HfPtGe (space group P-62m) | ML-DFT (r2SCAN) | r2SCAN plasma frequency 1.73 eV
SnCu2Y2 (space group P4/mbm, No. 127) | ML-DFT (r2SCAN) | plasma frequency 3.83 eV